Task: estimate the ML-r²SCAN result for the Mo host with Cl solute at T = 750 K.
Answer: free energy of segregation to grain boundaries -2.22 eV